ML-HSE06 predicts that FeCl2F4 [C2/m] has an estimated band gap Eg of 0.37 eV.
ML-r2SCAN+rVV10 predicts that Li2PdSe2 [Immm] has an electron effective mass of 0.44 mₑ.